ML-DFT (r2SCAN) predicts that Nb on CdSe(000$\bar{1}$) has an interfacial energy γ of -0.09 J/m2.
ML-DFT (r2SCAN) predicts that Ta2B on ZnO(0001) has an interfacial energy γ of -1.26 J/m2.
ML-DFT (r2SCAN) predicts that TaPd3 on AlGaAs2(001) has an interfacial energy γ of 0.63 J/m2.
ML-DFT (r2SCAN) gives LaZn5 on 6H-SiC(000-1) an interfacial energy γ of 1.71 J/m2.
ML-DFT (r2SCAN) gives Ni$_3$Sn$_4$ on InGaP$_2$(001) an interfacial energy γ of 0.77 J/m2.
ML-DFT (r2SCAN) predicts that TaSi$_2$ on ZnO(0001) has an interfacial energy γ of -0.24 J/m2.
ML-DFT (r2SCAN) gives Sm on InGaAs$_2$(001) an interfacial energy γ of -3.65 J/m2.
ML-DFT (r2SCAN) gives Hf on Cd$_2$SeTe(001) an interfacial energy γ of -0.34 J/m2.
ML-DFT (r2SCAN) gives Pt$_3$In on Ge(001) an interfacial energy γ of -0.21 J/m2.
ML-DFT (r2SCAN) predicts that Ni$_3$Sb on GaN(0001) has an interfacial energy γ of 1.46 J/m2.
ML-DFT (r2SCAN) predicts that Mo3Si on BP(001) has an interfacial energy γ of 1.79 J/m2.
ML-DFT (r2SCAN) gives HfB$_2$ on InAlAs$_2$(001) an interfacial energy γ of 1.89 J/m2.
ML-DFT (r2SCAN) predicts that Be$_2$Fe on N-terminated diamond(001) has an interfacial energy γ of 2.48 J/m2.
ML-DFT (r2SCAN) gives C$_{49}$-TiSi$_2$ on AlGaN$_2$(000$\bar{1}$) an interfacial energy γ of 0.62 J/m2.
ML-DFT (r2SCAN) gives CuSe$_2$ on Si(111), with La segregated at the interface an interfacial energy γ of -0.62 J/m2.
ML-DFT (r2SCAN) predicts that Ti on GaP(110) has an interfacial energy γ of -1.65 J/m2.
ML-DFT (r2SCAN) gives Ni on GaAs(001) an interfacial energy γ of 0.93 J/m2.
ML-DFT (r2SCAN) predicts that PtSn on GaP(001) has an interfacial energy γ of 0.93 J/m2.
ML-DFT (r2SCAN) predicts that HfPt3 on Ge(111) has an interfacial energy γ of 0.93 J/m2.
ML-DFT (r2SCAN) gives Rh$_2$Sn on 6H-SiC(0001) an interfacial energy γ of 0.75 J/m2.
ML-DFT (r2SCAN) gives Ta$_2$AlC on AlN(10$\bar{1}$0) an interfacial energy γ of 2.02 J/m2.
ML-DFT (r2SCAN) predicts that Ta on GaAs(110) has an interfacial energy γ of 0.38 J/m2.
ML-DFT (r2SCAN) predicts that VSn$_2$ on AlSb(001) has an interfacial energy γ of 0.80 J/m2.
ML-DFT (r2SCAN) gives Bi on Cd2SeTe(001) an interfacial energy γ of 0.50 J/m2.